La13Gd3O24 (P1), (011) surface, from the bulk band edges by ML-r²SCAN => ionization energy 4.83 eV
amorphous Zn₁₇.₃Ti₁₀.₅Al₇.₃Si₅.₂O₅₉.₇ by ML-r²SCAN (remark: a learned potential made the glass) => εs 13.5
ScTa₁₀Fe₇C₁₇ (P4/mmm, tetragonal) by ML-r²SCAN => resistivity ρ at 300 K 64 μΩ-cm
UGeTe (I4/mmm, tetragonal) by ML-r²SCAN => estimated band gap Eg 0.00 eV
Ag₂BaSiS₄ (P2₁2₁2₁, orthorhombic) by ML-r²SCAN => high-frequency dielectric constant 5.58
Li₄CuGa₃ (R3m, rhombohedral) by ML-r²SCAN => bulk elastic modulus 54 GPa
Ba₆RhPdAu₂ (R3, rhombohedral) by ML-r²SCAN => shear modulus of elasticity 9.2 GPa
Ru(0001)–1L-WSe₂ interface by ML-r²SCAN+rVV10 => Wad (unrelaxed) 1.30 J m-2
arsenic in hexagonal close-packed cobalt at 600 K by ML-r²SCAN => Gibbs free energy of grain boundary segregation -0.50 eV
amorphous N68Fe13B12Sr7 by ML-r²SCAN (remark: a learned potential made the glass) => per-atom formation energy -0.52 eV atom⁻¹
Si(110) with a ZrNi₃ overlayer, with interfacial S by ML-r²SCAN with HSE06 band edges (remark: this method failed a lab check) => Ec − EF at the interface 0.39 eV
Rb3As (P63/mmc) by ML-r²SCAN => hole mass 2.97 m_e
Sb3Bi on amorphous Al2O3 by ML-r²SCAN (remark: a learned potential made the glass; this method failed a lab check) => WF_eff 4.42 eV
CsRhAs₂Se₃S₄ (C2, monoclinic) by ML-r²SCAN+rVV10 => hole mass 1.81 m_e
HfTe₂(0001) with a δ-NbN(100) overlayer by ML-r²SCAN+rVV10 (remark: this method failed a lab check) => separation work 0.91 J m-2
TlDyS₂ (R-3m, rhombohedral) by ML-HSE06 => high-frequency dielectric constant 6.43
Pb₂FeNbO₆ (P-1, triclinic) by ML-r²SCAN+U => hole mass 1.23 m_e
K₂Cu₃CoF₁₂ (P-1, triclinic) by ML-r²SCAN+U => conduction-band effective mass 5.1 m_e
FeGeS₂ (Pbcm, orthorhombic) by ML-HSE06 => estimated band gap Eg 1.47 eV
RbCaNbO₄ (P2₁/m, monoclinic) by ML-r²SCAN => hole mass 6.2 m_e
Na5TaO5 (P63/mmc) by ML-r²SCAN => high-frequency dielectric constant 2.74
amorphous indium-bismuth-tellurium-selenium (42 at.% In, 26 at.% Bi, 23 at.% Te and 9 at.% Se) by ML-r²SCAN with HSE06's shift (remark: a learned potential made the glass; this method failed a lab check) => estimated optical band gap Eg from the Tauc plot 0.43 eV
Ir solute in Ni at 650 K by ML-r²SCAN => Gibbs free energy of grain boundary segregation -0.21 eV
Ti2SnO4 (R3m) by ML-r²SCAN => average linear thermal expansivity at room temperature 8.1 ppm/°C